Typical ML-estimated high-frequency dielectric constant of Cu2ZnGeS1.96Se2.04: 6.7

Ca9Ga2N8 / ML-estimated high-frequency dielectric constant / 5.5

Recall: the ML-estimated optical dielectric constant of HfAg3I7 is 5.4.

Rb3AlAs2's room-temperature ML-estimated high-frequency permittivity is 5.2.